BaY2Sc2S7 (P42/mnm) by ML-HSE06 => ε∞ 5.99